According to ML-r2SCAN with HSE06 band edges, Cd_Te in ordered Mg₀.₂Cd₀.₈Te (P3m1) (remark: further charges may be stable) has an E(0/-1) - E_VBM of 1.65 eV.
At the ML-HSE06 hybrid DFT level, Sn_In in ordered CuIn₀.₅Al₀.₅Te₂ (I4̄2m) (remark: further charges may be stable) shows an E(0/-1) - E_VBM of 1.02 eV.
According to ML-HSE06 hybrid DFT, Eu_S in BS₂ (P2₁/c) (remark: further charges may be stable) has an E(0/-1) - E_VBM of 2.53 eV.
According to ML-r2SCAN+rVV10 with HSE06 band edges, Mg_S in MgAl₄S₇ (Pmn2₁) (remark: further charges may be stable) has an E(0/-1) - E_VBM of 3.62 eV.